Machine-learning estimates, not calculations

hexagonal WC(10-11) on top of trigonal CaMg2As2(0001) by ML-predicted r2SCAN+rVV10 (remark: this method failed a lab check: work of separation) => work of separation 2.11 J/m²
Fm-3m LiF(100) on Fm-3m CeO2(110) by ML-predicted r2SCAN+rVV10 => work of separation 0.64 J/m²
Pa-3 PdAs2(110) on Pnma SrZrO3(010) by ML-predicted r2SCAN+rVV10 (remark: this method failed a lab check: work of separation) => work of separation 0.72 J/m²
orthorhombic HfSi2(010) on top of orthorhombic TiSi(110) by ML-predicted r2SCAN+rVV10 => work of separation 3.09 J/m²
P-3m1 ZrTe2(0001) on P63/mmc Tc(10-10) by ML-predicted r2SCAN+rVV10 => work of separation 1.61 J/m²
hexagonal Zr(0001) on top of cubic NaCl(110) by ML-predicted r2SCAN+rVV10 (remark: this method failed a lab check: work of separation) => work of separation 0.76 J/m²
Ima2 Ba2In2O5(100) on F-43m LiAlSi(100) by ML-predicted r2SCAN+rVV10 => work of separation 4.46 J/m²
α-Co2Si(101) on top of tetragonal FePd(101) by ML-predicted r2SCAN+rVV10 => work of separation 4.02 J/m²
Cu3Au(111)/Ti-terminated CaTiO3(010) by ML-predicted r2SCAN+rVV10 (remark: this method failed a lab check: a work of adhesion's change between two substrates) => work of separation 0.99 J/m²
cubic Co2MnSi(110) on top of rock-salt NbN(100) by ML-predicted r2SCAN+rVV10 => work of separation 2.65 J/m²
cubic PdCu3(111) on top of γ-Ni(110) by ML-predicted r2SCAN+rVV10 => work of separation 3.47 J/m²
high-temperature BaSiO3(001) on top of hexagonal Al5C3N(0001) by ML-predicted r2SCAN+rVV10 => work of separation 0.91 J/m²
Fm-3m ZrC(100) on P4/mmm TaRu(111) by ML-predicted r2SCAN+rVV10 => work of separation 3.29 J/m²
Fm-3m TaC(100) on I41/amd YSi2(001) by ML-predicted r2SCAN+rVV10 => work of separation 1.43 J/m²
monoclinic BiO2(100) on top of cubic LaN(100) by ML-predicted r2SCAN+rVV10 => work of separation 1.32 J/m²
cubic NbC(100) on top of cubic TiW(100) [bcc (100)] by ML-predicted r2SCAN+rVV10 => work of separation 5.1 J/m²
tetragonal Ni2B(101) on top of tetragonal CuGaS2(110) by ML-predicted r2SCAN+rVV10 (remark: this method failed a lab check: work of separation) => work of separation 1.88 J/m²
B1 LaBi(100) on top of orthorhombic WTe2(001) by ML-predicted r2SCAN+rVV10 => work of separation 0.48 J/m²
cubic LuMg(110) on top of tetragonal ZnGeP2(110) by ML-predicted r2SCAN+rVV10 (remark: this method failed a lab check: work of separation) => work of separation 2.71 J/m²
hexagonal YSi2(11-20) on top of hexagonal ZrNi3(10-10) by ML-predicted r2SCAN+rVV10 => work of separation 3.32 J/m²
V(110) on TiAl-ended Ti3AlN(111) (antiperovskite structure) by ML-predicted r2SCAN+rVV10 (remark: this method has passed no lab check, and failed one on pairs that react) => work of separation 4.95 J/m²
orthorhombic ZnGeN2(010) on top of orthorhombic GeSe(001) by ML-predicted r2SCAN+rVV10 => work of separation 1.03 J/m²
hexagonal WB2(0001) on top of hexagonal Ta2GaC(0001) by ML-predicted r2SCAN+rVV10 => work of separation 6.68 J/m²
orthorhombic PdGe(101) on top of cubic TiNiSn(110) by ML-predicted r2SCAN+rVV10 (remark: this method failed a lab check: work of separation) => work of separation 2.75 J/m²
cubic Fe3O4(100) on top of hexagonal AuSn(10-10) by ML-predicted r2SCAN+rVV10 => work of separation 1.16 J/m²
rhombohedral Bi(0001) on top of ε-Ni3N(0001) by ML-predicted r2SCAN+rVV10 => work of separation 1.61 J/m²
cubic ScAs(100) on top of cubic AlP(100) by ML-predicted r2SCAN+rVV10 (remark: this method failed a lab check: work of separation) => work of separation 1.52 J/m²
orthorhombic Sr2SnS4(010) on top of cuprite Cu2O(110) by ML-predicted r2SCAN+rVV10 => work of separation 1.36 J/m²
P4mm BaTiO3(100) on Fm-3m MgS(100) by ML-predicted r2SCAN+rVV10 => work of separation 0.86 J/m²
cubic Li2Te(111) on top of cubic BP(110) by ML-predicted r2SCAN+rVV10 => work of separation 0.41 J/m²
cubic SrO(100) on top of rhombohedral RbHoS2(10-14) by ML-predicted r2SCAN+rVV10 => work of separation 0.57 J/m²
cubic ScSb(100) on top of B1 KF(100) by ML-predicted r2SCAN+rVV10 (remark: this method failed a lab check: work of separation) => work of separation 0.36 J/m²